| Compound | Symmetry | Theory | Bulk elastic modulus [GPa] |
|---|---|---|---|
| Mn$_5$Co$_8$Ir$_2$Sn$_5$ | I4/m | ML-r2SCAN | 173 |